Estimates, from a fitted model

Columns: ML-estimated ΔH_f [eV/atom]; ML-estimated highest phonon frequency [cm⁻¹]; ML-estimated coefficient of thermal conductivity [W/(cm K)]; ML-estimated coefficient of thermal expansion [ppm/K]; ML-estimated polycrystalline Young's modulus [GPa]
In₂O₁₃Te₅ -1.31 795 0.016 14.3 72
Ag₂S₄Se₃SmTl -0.62 355 0.0054 14.6 44.2
LiInCl₄ (lithium indium chloride) -1.59 374 0.013 27.9 20.5
HfMnO₃ (hafnium manganese oxide) -3.11 679 0.040 7.8 193
intermetallic AuRu 0.27 186 0.44 10.0 203
intermetallic Pd₂MnRh -0.26 223 0.44 11.3 186
Sc₃Cr₅O₁₂ (scandium chromium oxide) -2.98 714 0.068 7.6 255
Mg₀.₉Sn₀.₁O (magnesium tin oxide) -2.91 600 0.062 11.6 248
europium triiodide -1.50 144 0.010 25.1 22.1
Ba₆I₆N₃NdO₁₂ -1.93 1232 0.009 22.2 37.7
O₁₂SeTm₆ -3.39 755 0.028 9.8 193
AlSn₄O₃ (aluminum tin oxide) -1.41 550 0.20 15.8 75
Li3InN2 (Ia-3) -0.49 555 0.074 16.9 171
Sm₄Ga₂Re₃O₁₅ (samarium gallium rhenium oxide) -2.72 775 0.030 7.9 196
B₂F₈Ni -2.77 1160 0.032 21.4 52
NaH2BrO -1.36 2400 0.014 31.8 26.9
Ho2ZnFe2Se7 -1.19 260 0.016 10.8 64
Cs₂KInCl₆ (cesium potassium indium chloride) -2.01 308 0.0073 32.5 23.7
FeHS₂ (Pnma, no. 62) -0.41 1408 0.067 14.7 43.2
Si2Pt (Fm-3m) -0.43 345 0.30 10.1 141
intermetallic Cu₄Pt -0.10 239 1.5 14.0 154
GeNiO₃ -1.72 744 0.10 9.0 249
HoMg2 -0.11 242 0.18 16.5 62
silicon monoselenide -0.43 485 0.070 10.1 42.6
CdNiBr₄ (cadmium nickel bromide) -0.85 245 0.011 22.0 27.2
intermetallic MgNi -0.15 287 1.2 16.7 102
Al₀.₈₆₃₃Ga₀.₀₂₆₇B₂ (aluminum gallium boride) -0.11 1009 1.5 10.4 271
ErS₃ (erbium sulfide) -1.54 479 0.035 11.7 74
LuGe -0.89 202 0.22 11.9 153
O7Si2Eu2 -3.37 979 0.050 5.9 151
SSe₄Sm₃Tl -1.88 243 0.009 12.9 63
Cr₂O₆S -1.94 1179 0.073 7.3 161